# Neural-network predictions for real and hypothetical materials (not calculations)

Q: What does ML-r2SCAN with HSE06 band edges give for silicon incorporated on the vanadium sublattice in K22Na3Pa4V7Te7O33 (#149) (remark: further charges may be stable)?
A: The (0/−1) acceptor level above the valence band is 0.8 eV.

Q: What does ML-r2SCAN+rVV10 with HSE06 band edges give for titanium incorporated on the aluminum sublattice in Al2SiTe (#122) (remark: further charges may be stable)?
A: The (0/−1) acceptor level above the valence band is 1.3 eV.

Task: estimate the ML-HSE result for carbon incorporated on the oxygen sublattice in lithium phosphate (#31) (remark: further charges may be stable).
Answer: (0/−1) acceptor level above the valence band 5.0 eV

Task: estimate the ML-r2SCAN with HSE06 band edges result for niobium incorporated on the manganese sublattice in MnAs2O7 (#15) (remark: further charges may be stable).
Answer: (0/−1) acceptor level above the valence band 3.2 eV

Q: What does ML-r2SCAN with HSE06 band edges give for H on Zn's site in Zn(OH)F (Pnma) (remark: further charges may be stable)?
A: The (0/−1) acceptor level above the valence band is 1.8 eV.

Task: estimate the ML-HSE result for Mg on In's site in Sr3In2P4 (Pnnm) (remark: further charges may be stable).
Answer: (0/−1) acceptor level above the valence band 0.0 eV

Q: What does ML-r2SCAN with HSE06 band edges give for the silver self-interstitial in AgFe3O2(VO4)2 (#1) (remark: further charges may be stable)?
A: The (0/−1) acceptor level above the valence band is 2.6 eV.

Task: estimate the ML-r2SCAN with HSE06 band edges result for scandium incorporated on the calcium sublattice in BaCaSi (#62) (remark: further charges may be stable).
Answer: (0/−1) acceptor level above the valence band 0.8 eV

Task: estimate the ML-HSE result for interstitial H in Y6SeO12 (R-3) (remark: further charges may be stable).
Answer: (0/−1) acceptor level above the valence band 2.8 eV

Q: What does ML-r2SCAN with HSE06 band edges give for lithium incorporated on the strontium sublattice in SrCa4O5 (#12) (remark: further charges may be stable)?
A: The (0/−1) acceptor level above the valence band is 0.9 eV.

Q: What does ML-HSE give for Ge vacancy in Ge3N4 (P31c) (remark: further charges may be stable)?
A: The (0/−1) acceptor level above the valence band is 2.6 eV.

Q: What does ML-DD-RSH-CAM give for chlorine incorporated on the oxygen sublattice in SrSnSiO5 (#15) (remark: further charges may be stable)?
A: The (0/−1) acceptor level above the valence band is 6.4 eV.

Q: What does ML-r2SCAN with HSE06 band edges give for the potassium self-interstitial in K2SrTaO4F (#63) (remark: further charges may be stable)?
A: The (0/−1) acceptor level above the valence band is 5.3 eV.

Q: What does ML-HSE give for Al on Ge's site in GeS2 (P42/nmc) (remark: further charges may be stable)?
A: The (0/−1) acceptor level above the valence band is 0.6 eV.

Task: estimate the ML-DD-RSH-CAM result for a gallium-on-calcium antisite in monoclinic calcium gallate (remark: further charges may be stable).
Answer: (0/−1) acceptor level above the valence band 5.5 eV

Task: estimate the ML-HSE result for vanadium incorporated on the silicon sublattice in silicon pyrophosphate (#176) (remark: further charges may be stable).
Answer: (0/−1) acceptor level above the valence band 3.6 eV

Task: estimate the ML-HSE result for interstitial N in ZnCN2 (P63/mmc) (remark: further charges may be stable).
Answer: (0/−1) acceptor level above the valence band 1.6 eV

Task: estimate the ML-r2SCAN with HSE06 band edges result for manganese incorporated on the lithium sublattice in lithium orthothioborate (#62) (remark: further charges may be stable).
Answer: (0/−1) acceptor level above the valence band 3.8 eV

Q: What does ML-HSE give for fluorine incorporated on the sulfur sublattice in enargite-type copper thiophosphate (remark: further charges may be stable)?
A: The (0/−1) acceptor level above the valence band is 1.0 eV.

Task: estimate the ML-HSE result for nitrogen incorporated on the sulfur sublattice in gallium(II) sulfide (#194) (remark: further charges may be stable).
Answer: (0/−1) acceptor level above the valence band 0.6 eV

Task: estimate the ML-HSE result for Nb on Hf's site in HfO2 (Pca21) (remark: further charges may be stable).
Answer: (0/−1) acceptor level above the valence band 4.2 eV

Task: estimate the ML-HSE result for nitrogen incorporated on the oxygen sublattice in Mg2VO3 (#164) (remark: further charges may be stable).
Answer: (0/−1) acceptor level above the valence band 0.9 eV

Task: estimate the ML-r2SCAN with HSE06 band edges result for Li on Ca's site in BaCaO2 (Pnma) (remark: further charges may be stable).
Answer: (0/−1) acceptor level above the valence band 0.8 eV

Q: What does ML-r2SCAN with HSE06 band edges give for antimony incorporated on the germanium sublattice in tetragonal garnet calcium metagermanate (remark: further charges may be stable)?
A: The (0/−1) acceptor level above the valence band is 3.8 eV.

Task: estimate the ML-HSE result for nitrogen incorporated on the oxygen sublattice in Ag2SrO4 (#88) (remark: further charges may be stable).
Answer: (0/−1) acceptor level above the valence band 2.3 eV

Task: estimate the ML-HSE result for carbon incorporated on the arsenic sublattice in Sr3Si2As4 (#15) (remark: further charges may be stable).
Answer: (0/−1) acceptor level above the valence band 0.4 eV

Q: What does ML-r2SCAN with HSE06 band edges give for magnesium incorporated on the indium sublattice in InSbO3 (#56) (remark: further charges may be stable)?
A: The (0/−1) acceptor level above the valence band is 0.6 eV.

Task: estimate the ML-HSE result for iron incorporated on the gallium sublattice in GaAlP2 (#115) (remark: further charges may be stable).
Answer: (0/−1) acceptor level above the valence band 0.9 eV

Task: estimate the ML-HSE result for a nickel-on-magnesium antisite in MgNiPt2O6 (#65) (remark: further charges may be stable).
Answer: (0/−1) acceptor level above the valence band 2.3 eV

Q: What does ML-r2SCAN with HSE06 band edges give for boron incorporated on the carbon sublattice in dimagnesium carbide (#225) (remark: further charges may be stable)?
A: The (0/−1) acceptor level above the valence band is 0.7 eV.

Q: What does ML-HSE give for aluminum incorporated on the germanium sublattice in Cu2ZnGeSe2S2 (#31) (remark: further charges may be stable)?
A: The (0/−1) acceptor level above the valence band is 0.1 eV.

Q: What does ML-r2SCAN+rVV10 with HSE06 band edges give for Se on Sb's site in YNiSb (F-43m) (remark: further charges may be stable)?
A: The (0/−1) acceptor level above the valence band is 0.6 eV.